Calculated results with some random noise added

According to approximate HSE06, Al substituting for Hf with the F_O substitutional defect as its nearest neighbour in HfO2 (Pca21) has an energy released by the reaction Al_Hf(0) + F_O(+1) → Al_Hf–F_O(+1) of 0.07 eV.

According to approximate HSE06, the nearest-neighbour pair of a single Al atom replacing Si and the N_C substitutional defect in 3C-SiC (remark: Al_Si(0) may not be converged) has a binding energy, neutral complex from neutral partners of 3.15 eV.